Estimates from a network trained on simulations for known or invented materials (not simulated directly).

Calculations on neutral Va_S in Li6S5 (space group C2/m, No. 12) (S-rich) with ML-r2SCAN+rVV10 yield a formation enthalpy of 0.45 eV.
With ML-DFT-r2SCAN, we obtain for a neutral N vacancy in LuAlN2 (space group R-3c) (N-rich) a formation enthalpy of 4.50 eV.
Calculations on neutral Va_Au in Au7Ge (space group Fm-3m, No. 225) (Au-rich) with ML-DFT-r2SCAN yield a formation enthalpy of 0.07 eV.
Calculations on neutral Va_S in Ca5Li2Si4S8 (space group P-3m1, No. 164) (S-rich) with ML-r2SCAN+rVV10 yield a formation enthalpy of 4.67 eV.
Calculations on neutral Va_Ni in SnNiPd (space group F-43m, No. 216) (Ni-rich) with ML-DFT-r2SCAN yield a formation enthalpy of 0.20 eV.
With ML-r2SCAN+rVV10, we obtain for a neutral La vacancy in LaFeC (space group Cmcm) (La-rich) a formation enthalpy of 3.34 eV.
With ML-DFT-r2SCAN, we obtain for neutral Va_Cu in Cu4La4O4Se3S (space group P4mm, No. 99) (Cu-rich) a formation enthalpy of -0.02 eV.
With ML-DFT-r2SCAN, we obtain for neutral Va_N in Ga3Sr3N5 (space group C2/c, No. 15) (N-rich) a formation enthalpy of 2.30 eV.
With ML-DFT-r2SCAN, we obtain for neutral Va_Er in Er4S3 (space group R-3m, No. 166) (Er-rich) a formation enthalpy of 1.48 eV.
Calculations on a neutral Se vacancy in Si4Se3 (space group Pmmn) (Se-rich) with ML-r2SCAN+rVV10 yield a formation enthalpy of 2.26 eV.
With ML-DFT-r2SCAN, we obtain for neutral Va_Ta in TaInTe2 (space group P2_1/m, No. 11) (Ta-rich) a formation enthalpy of 1.57 eV.
With ML-DFT-r2SCAN, we obtain for neutral Va_Mg in MgSi (space group Cmcm, No. 63) (Mg-rich) a formation enthalpy of 0.99 eV.